- Sc2Sb2AsSe9 in I4mm: ML-r2SCAN+rVV10 estimated band-gap energy 0.0 eV
- half-Heusler TaIrSn, Se_Sn center: ML-r2SCAN with HSE06 band edges (remark: further charges may be stable) (0/-1) acceptor level above the valence band 1.6 eV
- SrMg2Fe3Ni2 in P21/m: ML-r2SCAN estimated band-gap energy 0.0 eV
- AsO2 in I4/m: ML-r2SCAN+U effective mass of a hole (m*_h) 2.4 m_0
- film of MoP(0001) on HoNiSb(110): ML-r2SCAN+rVV10 with HSE06 band edges (remark: this method failed a lab check; 4f levels left out) φ_Bn 0.2 eV
- TaN on Ge(111): ML-r2SCAN with HSE06 band edges (remark: this method failed a lab check) φ_Bn 0.7 eV
- Cs2NaSiH3S2 in I4cm: ML-HSEsol estimated band-gap energy 4.3 eV
- Sb in R-3m, dilute Cu impurity: ML-r2SCAN+rVV10 solution energy relative to the elemental solute 1.1 eV
- crystalline Ru3Ti electrode on a-HfO2: ML-r2SCAN (remark: a learned potential made the glass) unrelaxed work of separation 2.9 J/m^2
- Au4InP10 in R3m, (01-18) slab: ML-RPBE E_ads of OH (RPBE) -0.4 eV
- Dy8Ta7NbO32 in Pnma, at 300 K: ML-r2SCAN lattice thermal conductivity without isotope scattering 2.6 W/m-K
- YCu5/6H-SiC(0001) Schottky junction: ML-r2SCAN with HSE06 band edges (remark: this method failed a lab check) φ_Bn 1.2 eV
- non-crystalline ZnGeAlOx (Zn:Ge:Al = 59:37:4): ML-r2SCAN (remark: a learned potential made the glass) static relative permittivity ε_r 11
- ScCl2 in F-43m, (100) surface: ML-r2SCAN+D4 workfunction 3.5 eV
- BaHfZn4 in P6/mmm, (11-22) slab: ML-RPBE C adsorption energy (RPBE) 2.4 eV
- Zn3Ni16Pd in Ama2: ML-r2SCAN plasma frequency 4.8 eV
- VPt on ZnO(000-1): ML-r2SCAN with HSE06 band edges (remark: this method failed a lab check) φ_Bn 0.3 eV
- Y4RaS3 in Pm-3m: ML-PBEsol resistivity ρ at 300 K 53 μΩ·cm
- Ge/In0.125Ga0.875As0.875Sb0.125 on AlP0.5625Sb0.4375(001): ML-HSE06 with spin–orbit coupling (remark: this method failed a lab check) E_c(In0.125Ga0.875As0.875Sb0.125) - E_c(Ge) -0.1 eV
- LiInSnSe4 in I-4, (103) slab: ML-r2SCAN+rVV10 γ_surf 0.6 J/m^2
- Ho2GeO5 in P21/c: ML-r2SCAN (remark: without LO-TO splitting) highest-frequency Γ mode without LO–TO splitting 854 cm-1
- Cs2Rb2HgS2 in R-3m, Ca_Cs center, optimal growth conditions for forming the defect: ML-r2SCAN+rVV10 with HSE06 band edges (remark: further charges may be stable) E_form (E_F at midgap) 0.8 eV
- Zr3GeO8 in I-42m: ML-r2SCANh (remark: without LO-TO splitting) highest-frequency Γ mode without LO–TO splitting 775 cm-1
- amorphous Hf55Ta21Zr13Al11 oxide: ML-r2SCAN+rVV10 (remark: a learned potential made the glass) material density 8.1 g/cm³
- Al4Ag4Sb9As3 in R-3m: ML-r2SCAN B_0 55 GPa
- non-crystalline ZrTiLaOx (Zr:Ti:La = 53:41:6): ML-r2SCAN+rVV10 (remark: a learned potential made the glass) Young modulus 128 GPa
- Ti6In2O in Fm-3m: ML-HSE06 estimated band-gap energy 0.0 eV
- Mg3Sc2Si4O14 in P21: ML-r2SCAN+U effective mass of a hole (m*_h) 8 m_0
- Hf(0001) in contact with Sr-terminated SrZrO3(101) (orthorhombic perovskite type): ML-r2SCAN+rVV10 with HSE06 band edges φ_Bn 0.7 eV
- CdZnSe2 in P42/mbc, Se vacancy, in the growth that favours it most: ML-r2SCAN+rVV10 with HSE06 band edges (remark: further charges may be stable) E_form (E_F at midgap) 1.4 eV
- Rb2Zr(CO3)2 in C2/m: ML-r2SCAN electron band mass 1.2 m_0
- TaRh5 in P-62m: ML-r2SCAN plasma frequency 4.6 eV